Formula  Functional  Remark  EWF [eV]
largely disordered TiTl/a-HfO2 gate stack  ML-DFT-r2SCAN  a learned potential made the glass; this method failed a lab check  3.7
RhRu/a-Al2O3 gate stack  ML-DFT-r2SCAN  a learned potential made the glass; this method failed a lab check  4.6
NiPb/a-Al2O3 gate stack  ML-DFT-r2SCAN  a learned potential made the glass; this method failed a lab check  4.2
Mo3Lu/a-SiO2 gate stack  ML-DFT-r2SCAN  a learned potential made the glass; this method failed a lab check  3.5
Ti3In/a-HfO2 gate stack, with 4.5 O/nm² at the interface  ML-DFT-r2SCAN  a learned potential made the glass; this method failed a lab check  3.7
PdV/a-Al2O3 gate stack  ML-DFT-r2SCAN  a learned potential made the glass; this method failed a lab check  4.4
Ru3Lu/a-SiO2 gate stack  ML-DFT-r2SCAN  a learned potential made the glass; this method failed a lab check  3.7
PtRu/a-HfO2 gate stack, with 7 O/nm² at the interface  ML-DFT-r2SCAN  a learned potential made the glass; this method failed a lab check  6.0
Zr3Mo/a-SiO2 gate stack  ML-DFT-r2SCAN  a learned potential made the glass; this method failed a lab check  3.6
PtSb/a-SiO2 gate stack  ML-DFT-r2SCAN  a learned potential made the glass; this method failed a lab check  4.4
Nb3Ba/a-SiO2 gate stack  ML-DFT-r2SCAN  a learned potential made the glass; this method failed a lab check  2.9
crystalline Ti3Ir/a-Al2O3 gate stack  ML-DFT-r2SCAN  a learned potential made the glass; this method failed a lab check  3.9
crystalline PdRu on amorphous HfO2 with 7 O/nm² between them  ML-DFT-r2SCAN  a learned potential made the glass; this method failed a lab check  6.0
crystalline HfNbC2 on amorphous HfSiO4 with 4.5 O/nm² between them  ML-DFT-r2SCAN  a learned potential made the glass; this method failed a lab check  4.0
Mn3Ir/a-Al2O3 gate stack  ML-DFT-r2SCAN  a learned potential made the glass; this method failed a lab check  4.5
largely disordered SrZr/a-HfO2 gate stack, with 7 O/nm² at the interface  ML-DFT-r2SCAN  a learned potential made the glass; this method failed a lab check  3.3